ML estimates for possibly hypothetical materials (not first-principles results)

formula  symmetry  system  functional  remark  result
ZnNi2O3  P-3m1  -  ML-r2SCAN+U  -  effective hole mass 1.93 m_0
glassy NiAlSi (atomic ratio Ni:Al:Si = 62:5:33)  -  -  ML-r2SCAN meta-GGA  a learned potential made the glass; the modulus is about 15% above a fully relaxed glass's  elastic modulus (E) 143 GPa
Mg2Ta2VO8  C2/c  -  ML-r2SCAN+U  -  effective hole mass 17.8 m_0
Cd0.9375Mg0.0625Se0.25Te0.75/Hg0.375Cd0.625Se0.5625Te0.4375 on CdTe(110)  -  -  ML-HSE06 with spin–orbit coupling  this method failed a lab check  band offset VBM(Cd0.9375Mg0.0625Se0.25Te0.75) − VBM(Hg0.375Cd0.625Se0.5625Te0.4375) -0.10 eV
Sm3Mg9Zn6Ag5(0001) surface  R-3m  -  an ML model of the study of adsorption in HSE06+D4 (starting from r2SCAN's structures)  -  sulfur adsorption energy E_ads at the HSE06-D4 level -2.77 eV
Ba4Bi3O10(001) surface  I4/mmm  -  ML-r2SCAN meta-GGA  -  work function Φ 2.59 eV
FrK3S2  P-4m2  -  ML-r2SCAN+rVV10  -  estimated band gap E_g 2.37 eV
amorphous Sb78Sc22 oxynitride with 22% N  -  -  ML-r2SCAN meta-GGA  a learned potential made the glass  estimated bandgap with tail states 2.24 eV
Li2InAlTe4  I-4  Al_In defect, at the chemical potential limit most favorable to the defect  ML-r2SCAN+rVV10 with HSE06 band edges  further charges may be stable  formation energy with the Fermi level at midgap -0.03 eV
Ba2AuP  R3m  Ba vacancy  ML-HSE06 hybrid DFT  further charges may be stable  (0/-) level relative to the valence band maximum 0.43 eV
film of Im-3m W(110) on P-4m2 Si3Ge(210) [diamond structure (310)]  -  -  ML-r2SCAN+rVV10 with HSE06 band edges  this method failed a lab check  n-type SBH 0.40 eV
potassium pentafluoroantimonate(III)  P21/c  (10-2) surface  ML-r2SCAN meta-GGA  -  γ_surf 0.21 J m⁻²
interface between TiN and Si(110), with S segregation  -  -  ML-r2SCAN meta-GGA  -  specific interfacial energy 1.50 J m⁻²
Mg2MnIr3  R-3m  neutral Vac_Mn defect, Mn-rich conditions  ML-r2SCAN meta-GGA  -  defect formation energy 2.13 eV
Na3Ta3Hg2O11  P6322  -  ML-r2SCAN+rVV10  -  incompressibility 111 GPa
CsSbSe2(010) surface  P21/c  -  ML-r2SCAN meta-GGA  -  valence band maximum below the vacuum level 4.41 eV